Estimates, from a fitted model

For each compound: ML-estimated fundamental band gap [eV]; ML-estimated Debye temperature [K]
Cs2PdI0.3Br5.7 1.55 118
Ca0.8Sr0.2Ti2O4 0.93 648
Sm2Al0.231In0.099SbS5 1.76 263
Cu0.3225Na0.3225Sb0.615Ge0.38S2 1.74 242
Ca5P3 1.49 376
Ga2S4Sn 2.46 252
Ba0.95Sr0.05La4Ti4O15 3.85 464
Mg1.9Cd0.1Ge 0.67 439
EuY2Te4 1.20 185
PSI 2.31 153
Ba2As1.04Bi0.96Se5 1.21 191
Li3Nb3O11Zr 3.81 525
Ce0.4Sn0.6O2 2.93 450
Sm0.7Pr0.3InO3 4.01 420
KI0.01Br0.99 7.13 168
In1.7Cu0.3O2.7 2.15 399